Approximate values: calculated results with some random noise added.

The lowest energy found at a separation of 3.56 Å relative to the nearest-neighbor pair (charge state +1) obtained with approximate r2SCAN for a defect pair of Zn replacing Al and an O vacancy in alpha-alumina (#167) is about 0.7 eV.
For the lowest energy found at a separation of 3.85 Å relative to the nearest-neighbor pair (charge state +1) for a defect pair of substitutional B and substitutional S in silicon-I, the approximate r2SCAN value is about 0.21 eV.
The table lists the approximate r2SCAN lowest energy found at a separation of 3.63 Å relative to the nearest-neighbor pair (charge state -1) for a defect pair of Hf replacing Ge and N replacing O in α-quartz germanium dioxide as about -0.7 eV.
This section concerns a defect pair of C replacing O and La replacing Zr in baddeleyite (zirconia), whose lowest energy found at a separation of 4.52 Å relative to the nearest-neighbor pair (charge state -3) in approximate r2SCAN is about -0.21 eV.
